Machine-learning estimates, not calculations

According to surrogate HSE06, Be substituting for Hf directly beside the C_O substitutional defect in HfO2 in Pca21 has a stabilization energy of the pair in Be_Hf(-2) + C_O(-2) → Be_Hf–C_O(-4) of -0.68 eV.